Machine-learning estimates, not calculations

WTe2(001) (Pmn21) with a W2B(101) (I4/mcm) overlayer was studied in ML-predicted r2SCAN+rVV10, where its work of separation equals 1.5 J m⁻².